Formula  Space group  Theory  Result
TiAl (101)/MgAl2O4 (001) (spinel type) interface  -  ML-r2SCAN+rVV10 with HSE06 band edges  electron barrier 2.7 eV
Mg4Cu3CoY2  P-4m2  ML-r2SCAN  shear modulus 22 GPa
MgWO4·H2O  P-1  ML-r2SCAN and HSE06  static dielectric constant 5.7
Ir4Sr3Si4  Immm  ML-r2SCAN  bulk modulus 117 GPa